Predictions of a model fitted to DFT for real and hypothetical materials:

Crystal & Method & Remark & Density [g/cm³] \\
\hline
glassy AlHfO$_x$ (Al:Hf = 69:31) & ML-r²SCAN+rVV10 & a learned potential made the glass & 5.60 \\